Machine-learning estimates, not calculations

We ran estimated r2SCAN+rVV10 on Pm-3m TiRu(100) on F-43m InSb(100) (remark: this method failed a lab check: work of separation) and found that its ideal work of separation is 3.21 J m-2.

We ran estimated r2SCAN+rVV10 on the tungsten disulfide (0001)/boron subarsenide (01-12) interface and found that its ideal work of separation is 0.84 J m-2.

We ran estimated r2SCAN+rVV10 on the vanadium diboride (10-12)/InGaO3(11-20) interface (remark: this method failed a lab check: work of separation) and found that its ideal work of separation is 2.58 J m-2.

We ran estimated r2SCAN+rVV10 on the NdMg2(111)/zinc metatitanate (0001) interface (remark: this method failed a lab check: work of separation) and found that its ideal work of separation is 2.27 J m-2.

We ran estimated r2SCAN+rVV10 on P4/mmm CoPt(100) on C2/m TaTe2(20-1) and found that its ideal work of separation is 1.74 J m-2.

We ran estimated r2SCAN+rVV10 on I-42d AgGaSe2(101) on P-4m2 CdZnTe2(100) [zincblende (110)] and found that its ideal work of separation is 0.48 J m-2.

When the Ni2In3(0001)/barium magnesium niobate (0001) interface is calculated with estimated r2SCAN+rVV10 (remark: this method failed a lab check: work of separation), the ideal work of separation is 1.08 J m-2.

We ran estimated r2SCAN+rVV10 on the indium monotelluride (111)/lutetium monosulfide (100) interface and found that its ideal work of separation is 1.26 J m-2.